Within ML-r²SCAN, the (010) LiC10SbF14 surface (P-1) is found to have an ionisation energy of 6.74 eV.
S vacancy in Ag2ZnB2S5 (Cm) was studied in ML-HSE (remark: further charges may be stable), where its (0/-) defect level above the top of the valence band equals 1.99 eV.
C19H14Cl2O3 (P2_1) was studied in ML-r2SCAN+rVV10, where its effective mass of electrons equals 8.7 m₀.
Within ML-r²SCAN, TiMn2In2N5 (I4/mmm) is found to have a B0 of 173 GPa.
Al3Si3Ni4Pt8 (P42/nmc) was studied in ML-r²SCAN, where its B0 equals 223 GPa.
Within ML-r²SCAN, strontium molybdate(VI) (I4_1/amd) is found to have a static εr of 6.9.
Within ML-r2SCAN+rVV10, the Mg(10-10)/monolayer HfS2 contact is found to have an unrelaxed work of separation W_sep of 0.83 J/m2.
ErNi13P3 (P-1) was studied in ML-r²SCAN, where its plasma energy ħω_p equals 2.53 eV.